Every entry in this file is a machine-learned estimate of what the listed functional would return, not a calculated or measured result. Some random noise has been added.

The ML-estimated HSE06 result for the pairing energy (isolated neutral defects minus neutral pair, positive if bound) of the Bi-on-P substitution and the Na interstitial on neighbouring sites in GaP (F-43m) is about 0.4 eV.
The ML-estimated HSE06 data give the pairing energy (isolated neutral defects minus neutral pair, positive if bound) for the first-neighbour pair formed by Ge substituting for In and an interstitial vanadium atom in bixbyite In2O3 as 0.8 eV.
The ML-estimated HSE06 neutral-pair binding energy for the first-neighbour pair formed by a single Pt interstitial and the Cr_i defect in bulk 2H-WSe2 is about 1.3 eV.
Result for Ba substituting for Mg and a single N atom replacing O in adjacent positions in the MgO (Fm-3m) lattice, ML-estimated HSE06 level, association energy (energy released on pairing, with all species neutral): about 0.3 eV.
For a pair of adjacent defects in zinc-blende ZnTe comprising a single Mo interstitial and an extra Sc atom between lattice sites (remark: all defects neutral), we find the ML-estimated HSE06 pair binding energy to be about 0.7 eV.
For one Bi atom in place of a host N atom paired with the C_N substitutional defect at nearest-neighbour distance in cubic BN, the pair stabilization energy (energy saved by combining two neutral defects into a neutral complex) at the ML-estimated HSE06 level of theory is 2.5 eV.
With exchange and correlation described by ML-estimated HSE06, the neutral-state binding energy for S at a site normally held by As adjacent to the Cu interstitial in BAs is 0.54 eV.
Turning to one H atom in an interstitial position and P substituting for N side by side in wurtzite AlN (remark: all defects neutral), the ML-estimated HSE06 defect-defect binding energy amounts to 1.3 eV.
